Properties predicted by machine learning for known or invented materials (not first-principles results).

| crystal | symmetry | method | calculated density [g/cc] |
|---|---|---|---|
| Sc₄C₂STe | #164 | ML-r2SCAN | 4.5 |
| CaPt2O5 | P42/mnm | ML-r2SCAN | 8.9 |